Surrogate-model predictions for materials that may not exist:

When Cu₂Pd₁₅Sn₂ [R3̄m] is calculated with ML-r2SCAN meta-GGA, the μ0M is 0.052 T. We ran ML-r2SCAN+U on WAg₃F₇ [Cm] and found that its energy of zero-point lattice vibrations is 40.2 meV atom⁻¹.